Every entry in this file is a machine-learned estimate of what the listed functional would return, not a calculated or measured result. Some random noise has been added.

In ML-r2SCAN, the segregation energy (final minus initial energy as the dopant leaves the semiconductor interior for the best interface site) associated with a single Mn interstitial placed at the ZrC-on-SiGe(001) interface (remark: an idealized interface) is -2.69 eV.
The ML-r2SCAN value of the bulk-to-interface transfer energy (dopant energy at the best interface site minus that in the semiconductor) for a single S atom replacing Si at the junction of RhBi and Si(001) (remark: an idealized interface) is -1.6 eV.
Applied to S occupying one Si site at the junction of Yb (fcc) and Si(001) (remark: an idealized interface), ML-r2SCAN gives the dopant segregation energy (positive if the dopant prefers the semiconductor interior to every interface site) as -3.2 eV.
With ML-r2SCAN, the segregation energy (minimum dopant energy over interface sites minus its energy within the semiconductor) for substitutional In on the Si site at the buried interface of amorphous Zr0.6Tm0.4O1.54N0.17-covered Si(001) (remark: an idealized interface; a learned potential made the glass) is -1.1 eV.
The segregation energy (energy change on moving the dopant from inside the semiconductor to its most stable interface site) for a single Al interstitial placed at the amorphous Al0.6Si0.4O1.7-on-Si(001) interface (remark: an idealized interface; a learned potential made the glass), according to ML-r2SCAN, is about -1.1 eV.
In the case of an interstitial Cu atom at the HfC/Ge(111) interface (remark: an idealized interface), the bulk-to-interface segregation energy from ML-r2SCAN is -2.20 eV.
If you need the interface segregation energy for S at a site normally held by Si at the buried interface of NbAu2-covered Si(111) (remark: an idealized interface), ML-r2SCAN gives -1.63 eV.
This section concerns substitutional Zn on the Ge site at the interface between NiGe and Ge(001) (remark: an idealized interface), whose segregation energy (dopant energy at the best interface site minus that inside the semiconductor) in ML-r2SCAN is -0.8 eV.
Checked the ML-r2SCAN segregation energy for substitutional As sitting between the Ta2B (relaxed from COD 1511330) film and the Si(001) surface (remark: an idealized interface) and got about 0.0 eV.
The ML-r2SCAN value of the interface segregation energy for a single Ga atom replacing Si at the interface that SiGe(001) forms with Pt3Si (remark: an idealized interface) is about -0.7 eV.
Property: segregation energy (best interface site versus semiconductor bulk, negative values favour pile-up); system: the Au (fcc)/Si(001) heterointerface hosting the Au interstitial (remark: an idealized interface); ML-r2SCAN value: -2.2 eV.
The value we adopt for the ML-r2SCAN interface segregation energy (lowest-energy interface site minus semiconductor bulk site) of one Ge atom in place of a host Si atom in the interfacial region of NbCo2Ga/Si(001) (remark: an idealized interface) is -1.1 eV.
